Neural-network predictions for possibly hypothetical materials (not first-principles results)

1. Bi2Ni3Te2 [I2_13, no. 199]: ML-PBEsol + spin-orbit coupling phonon-limited resistivity at 300 K 38.4 μΩ cm